Q: What does ML-DFT-r2SCAN give for AgNdO2 in R-3m (at T = 300 K)?
A: The 90% quantile of the κ_L-weighted phonon frequency distribution is 144 1/cm.

Q: What does ML-r2SCAN+rVV10 give for MgSrSbF in P4/nmm (at T = 300 K)?
A: The 90% quantile of the κ_L-weighted phonon frequency distribution is 171 1/cm.

Q: What does ML-r2SCAN+rVV10 give for Na2SmP2S7 in C2 (at 300 K)?
A: The 90% quantile of the κ_L-weighted phonon frequency distribution is 100 1/cm.

Task: estimate the ML-r2SCAN+rVV10 result for Li4BiPb14Cl3O16 in P1 (at 300 K).
Answer: 90% quantile of the κ_L-weighted phonon frequency distribution 116 1/cm

Q: What does ML-r2SCAN+U give for PtCoCuO4 in Imma (at T = 300 K)?
A: The 90% quantile of the κ_L-weighted phonon frequency distribution is 202 1/cm.

Task: estimate the ML-DFT-r2SCAN result for Cu2SnGeSe2S2 in Cm (at 300 K).
Answer: 90% quantile of the κ_L-weighted phonon frequency distribution 64 1/cm

Task: estimate the ML-DFT-r2SCAN result for Ga4SiGe3O14 in Pc (at T = 300 K).
Answer: 90% quantile of the κ_L-weighted phonon frequency distribution 172 1/cm

Task: estimate the ML-DFT-r2SCAN result for RhInMg3O6 in Pnma (at T = 300 K).
Answer: 90% quantile of the κ_L-weighted phonon frequency distribution 248 1/cm